Machine-learning estimates, not calculations

| Compound | Space group | System | Method | Remark | Result |
|---|---|---|---|---|---|
| C (carbon) | Fd-3m, no. 227 | pair made of the H interstitial and the N interstitial (H_i–N_i) | ML-hybrid DFT (HSE06) | shallow levels aren't counted | transition level above valence band (+1/0) 0.68 eV |
| monoclinic HfO2 | P21/c | P on Hf's site next to W on Hf's site | estimated hybrid DFT (HSE06) | shallow levels aren't counted | transition level above valence band (+1/-1) 4.04 eV |
| β-silicon nitride | P63/m, no. 176 | pair made of C incorporated on the Si sublattice and Ga incorporated on the N sublattice (C_Si–Ga_N) | ML-predicted hybrid DFT (HSE06) | shallow levels aren't counted | transition level above valence band (+4/+2) 0.09 eV |
| α-Al2O3 | R-3c | Be on Al's site next to Fe on Al's site | surrogate hybrid DFT (HSE06) | shallow levels aren't counted | transition level above valence band (+3/+2) 0.04 eV |
| zinc-blende gallium(III) arsenide | - | pair made of F incorporated on the As sublattice and Si incorporated on the Ga sublattice (F_As–Si_Ga) | ML-hybrid DFT (HSE06) | shallow levels aren't counted | transition level above valence band (+3/+1) 0.33 eV |
| diamond cubic Si | Fd-3m | Pd on Si's site next to interstitial Si | ML-hybrid DFT (HSE06) | shallow levels aren't counted | transition level above valence band (0/-1) 0.96 eV |
| HfZrO4 (HZO) | Pc, no. 7 | pair made of Fe incorporated on the Hf sublattice and N incorporated on the O sublattice (Fe_Hf–N_O), long-range-ordered alloy | ML-hybrid DFT (HSE06) | shallow levels aren't counted | transition level above valence band (+6/+5) 0.52 eV |
| HfSiO4 (hafnium orthosilicate) | I41/amd, no. 141 | pair made of S incorporated on the O sublattice and the F interstitial (S_O–F_i) | surrogate hybrid DFT (HSE06) | shallow levels aren't counted | transition level above valence band (+3/+2) 1.37 eV |
| 3C-silicon carbide | - | pair made of Cr incorporated on the C sublattice and Ge incorporated on the Si sublattice (Cr_C–Ge_Si) | ML-hybrid DFT (HSE06) | shallow levels aren't counted | transition level above valence band (+2/+1) 1.05 eV |
| monoclinic zirconium oxide | P21/c, no. 14 | pair made of Hf incorporated on the Zr sublattice and the Fe interstitial (Hf_Zr–Fe_i) | surrogate hybrid DFT (HSE06) | shallow levels aren't counted | transition level above valence band (+1/0) 3.68 eV |
| hexagonal boron nitride | - | pair made of In incorporated on the B sublattice and Sr incorporated on the B sublattice (In_B–Sr_B) | ML-predicted hybrid DFT (HSE06) | shallow levels aren't counted | transition level above valence band (+1/0) 1.76 eV |
| CaF2 (calcium fluoride) | Fm-3m, no. 225 | pair made of Na incorporated on the Ca sublattice and Sn incorporated on the Ca sublattice (Na_Ca–Sn_Ca) | estimated hybrid DFT (HSE06) | shallow levels aren't counted | transition level above valence band (-1/-2) 8.69 eV |